Estimated by a model fitted to DFT

Within surrogate DFT-HSE06, F on O's site next to interstitial Li in α-quartz SiO2 [P3221] is found to have a binding energy (positive if they attract) (F_O(+1) + Li_i(+1) → F_O–Li_i(+2)) of -1.11 eV. B_Hf-Ti_Hf in polar orthorhombic HfO2 [Pca21, orthorhombic] was studied in ML-DFT-HSE06, where its binding energy (positive if they attract) (B_Hf(-3) + Ti_Hf(-2) → B_Hf–Ti_Hf(-5)) equals -0.42 eV. Na_i-Ni_i in beta-Ga2O3 was studied in ML-DFT-HSE06 (remark: shallow levels aren't counted), where its transition level above valence band (+3/+2) equals 2.15 eV. Within ML-DFT-HSE06, V_Ge-Cr_i in zinc-blende SiGe [F-43m, cubic] (an ordered alloy) (remark: shallow levels aren't counted) is found to have a transition level above valence band (0/-1) of 0.52 eV.